ML-r2SCAN+rVV10 predicts that monoclinic PdTeO₄ (P2/m) has a G-modulus of 46.1 GPa.
ML-r²SCAN gives a dilute Ca impurity in tetragonal tin (I4₁/amd) a solution energy relative to the elemental solute of -1.11 eV.
ML-r2SCAN+rVV10 predicts that CrSn4O11 (P-1) has a predicted energy gap of 1.28 eV.
ML-r2SCAN+rVV10 predicts that amorphous SiO₂-B₂O₃-La₂O₃ (molar ratio 80.2:10.8:9) (remark: a learned potential made the glass) has a formation energy E_f of -3.02 eV per atom.
ML-r2SCAN+U gives triclinic RaCoP₂O₇ (P-1) a predicted energy gap of 3.87 eV.
ML-r2SCAN+rVV10 predicts that triclinic BaAg₂SiTeS₃ (P1) has a formation energy from the elements of -0.94 eV per atom.
ML-r²SCAN gives tetragonal Nb₁₄VBi₂Te₁₆S₄ (P4₁) a Drude plasma energy ħΩ_p of 1.14 eV.
ML-HSE06 gives the N self-interstitial in orthorhombic Be₂ZnSi₁₂B₆N₁₈ (Cmcm) (remark: further charges may be stable) a charge-state transition level (−1/0) referenced to the VBM of 0.84 eV.